Machine-learning estimates (not calculations).

ML-r²SCAN+rVV10 with HSE06 band edges run on MgBr2(0001)/BaSnO3(100) heterostructure finished: VBM of MgBr2 relative to BaSnO3 = -1.38 eV
ML-r²SCAN+rVV10 with HSE06 band edges run on InS(101)/ZnGa2O4(111) heterostructure, fit 3 finished: VBM of InS relative to ZnGa2O4 = 2.17 eV
ML-r²SCAN+rVV10 with HSE06 band edges run on Li3Sb(111)/trigonal SiO2(01-11) heterostructure finished: VBM of Li3Sb relative to SiO2 = 5.65 eV
ML-r²SCAN+rVV10 with HSE06 band edges run on SiGe(110)/As2Se3(010) heterostructure finished: VBM of SiGe relative to As2Se3 = 0.76 eV
ML-r²SCAN+rVV10 with HSE06 band edges run on ZnTe(110)/Rb2Te(110) heterostructure, fit 2 finished: VBM of ZnTe relative to Rb2Te = 0.66 eV
ML-r²SCAN+rVV10 with HSE06 band edges run on Rb2PtC2(10-10)/BaMgF4(010) heterostructure finished: VBM of Rb2PtC2 relative to BaMgF4 = 7.04 eV
ML-r²SCAN+rVV10 with HSE06 band edges run on MgWO4(110)/trigonal SiO2(10-11) heterostructure, fit 2 finished: VBM of MgWO4 relative to SiO2 = 0.17 eV
ML-r²SCAN+rVV10 with HSE06 band edges run on Er2O2Se(0001)/BeO(10-10) heterostructure, fit 2 (remark: 4f levels left out) finished: VBM of Er2O2Se relative to BeO = 2.85 eV
ML-r²SCAN+rVV10 with HSE06 band edges run on SnSe(010) (Cmcm)/Cu2HgSiTe4(001) heterostructure finished: VBM of SnSe relative to Cu2HgSiTe4 = 0.09 eV
ML-r²SCAN+rVV10 with HSE06 band edges run on R-3 ScCl3(0001) on R-3m Bi2Te3(0001) finished: VBM of ScCl3 relative to Bi2Te3 = -3.59 eV
ML-r²SCAN+rVV10 with HSE06 band edges run on ZnSnF6(01-12)/Xe(111) heterostructure finished: VBM of ZnSnF6 relative to Xe = -3.93 eV
ML-r²SCAN+rVV10 with HSE06 band edges run on MgF2(110)/K2Te(110) heterostructure finished: VBM of MgF2 relative to K2Te = -5.45 eV
ML-r²SCAN+rVV10 with HSE06 band edges run on Fm-3m Rb2S(111) on F-43m GaAs(111)B finished: VBM of Rb2S relative to GaAs = -1.36 eV
ML-r²SCAN+rVV10 with HSE06 band edges run on polar orthorhombic ZrO2(100)/Gd3BiO3(100) heterostructure (remark: 4f levels left out) finished: VBM of ZrO2 relative to Gd3BiO3 = -5.15 eV
ML-r²SCAN+rVV10 with HSE06 band edges run on orthorhombic perovskite BaTiO3(010)/Y2SiO5(20-1) heterostructure finished: VBM of BaTiO3 relative to Y2SiO5 = 0.18 eV
ML-r²SCAN+rVV10 with HSE06 band edges run on GaS(0001)/Ge(100) heterostructure finished: VBM of GaS relative to Ge = -1.67 eV